Surrogate-model predictions

AlB2-type YSi₂(101̄0)/chalcopyrite MgGeP₂(001) by ML-predicted r2SCAN+rVV10 (remark: this method failed a lab check: work of separation) -> work of separation 1.75 J/m²
cubic HfN(100)/monoclinic Ni₃Sn₄(100) by ML-predicted r2SCAN+rVV10 -> work of separation 2.85 J/m²
rock salt-type ZrC(001) covered by Au(111) by ML-predicted r2SCAN+rVV10 (remark: this method has passed no lab check, and failed one on pairs that react) -> work of separation 1.99 J/m²
Pca21 Bi2MoO6(100) on R-3m NaN3(01-12) by ML-predicted r2SCAN+rVV10 -> work of separation 0.49 J/m²
AlB2-type YSi₂(101̄0)/cubic Cu₃TaS₄(110) by ML-predicted r2SCAN+rVV10 (remark: this method failed a lab check: work of separation) -> work of separation 0.85 J/m²
Im-3m Na(110) on Fm-3m Pt(111) by ML-predicted r2SCAN+rVV10 -> work of separation 2.17 J/m²
L12 ScRh₃(100)/emplectite BiCuS₂(001) by ML-predicted r2SCAN+rVV10 (remark: this method failed a lab check: work of separation) -> work of separation 2.27 J/m²
Hf(0001) on NbC(001) (rock salt structure) by ML-predicted r2SCAN+rVV10 (remark: this method has passed no lab check, and failed one on pairs that react) -> work of separation 3.61 J/m²
hexagonal Ru(0001)/WC-type MoP(0001) by ML-predicted r2SCAN+rVV10 -> work of separation 5.64 J/m²
cubic TaN(100)/Ruddlesden-Popper Ba₂ZrS₄(001) by ML-predicted r2SCAN+rVV10 (remark: this method failed a lab check: work of separation) -> work of separation 1.02 J/m²
hexagonal Co(101̄0)/ferroelectric orthorhombic HfO₂(100) by ML-predicted r2SCAN+rVV10 (remark: this method failed a lab check: work of separation) -> work of separation 1.6 J/m²
O-terminated delafossite-type PdCoO₂(0001) covered by Ba(110) by ML-predicted r2SCAN+rVV10 (remark: this method has passed no lab check, and failed one on pairs that react) -> work of separation 4.37 J/m²
trigonal La₂O₂Se(011̄1)/monoclinic HfO₂(101̄) by ML-predicted r2SCAN+rVV10 -> work of separation 1.43 J/m²
tetragonal HfH₂(101)/orthorhombic Bi₂TeO₆(010) by ML-predicted r2SCAN+rVV10 (remark: this method failed a lab check: work of separation) -> work of separation 3.44 J/m²
CuZn(110) on TiSi2(010) (C49 structure) by ML-predicted r2SCAN+rVV10 (remark: this method has passed no lab check, and failed one on pairs that react) -> work of separation 3.25 J/m²
cubic Cs₂SnCl₆(111)/zircon-type CaCrO₄(100) by ML-predicted r2SCAN+rVV10 -> work of separation 0.37 J/m²